Surrogate-model predictions

The Sc_{Hf}-P_{Hf} associate in monoclinic HfO2 was studied in ML-HSE06, where its binding energy (positive if they attract) (between neutral defects) equals 4.1 eV.
The H_{i}-Au_{C} associate in 4H-SiC (space group P63mc, No. 186) was studied in estimated HSE06, where its binding energy (positive if they attract) (Fermi level at mid-gap) equals 1.98 eV.
Bi diffusing interstitially in wurtzite GaN (charge state +3) was studied in estimated r²SCAN, where its migration barrier equals 1.58 eV.
Interstitial C next to interstitial Cl in α-Al2O3 (space group R-3c) was studied in estimated HSE06, where its binding energy (positive if they attract) (C_i(0) + Cl_i(-1) → C_i–Cl_i(-1)) equals 1.58 eV.
Mo migration by the interstitial mechanism in ZrO2 (space group P42/nmc) (tetragonal, charge +6) was studied in ML-predicted r²SCAN, where its migration barrier equals 3.06 eV.